Estimated by a model fitted to DFT

* AlAs (space group F-43m), Ga migration by the vacancy mechanism, zinc-blende, on As's site, paired with a vacancy of As, charge -1: ML-predicted r2SCAN hopping barrier for long-range diffusion 2.61 eV
* diamond, diffusing Fe interstitials [+2]: ML-predicted HSE06 rate-limiting migration barrier 2.26 eV
* InGaZnO4 (space group P2/m), diffusing S interstitials in the -2 charge state, ordered crystalline: ML-r2SCAN activation energy for migration 1.16 eV
* TiN (space group Fm-3m), Hf on N moving with a neighbouring V_N, rock-salt: ML-estimated r2SCAN migration barrier 3.88 eV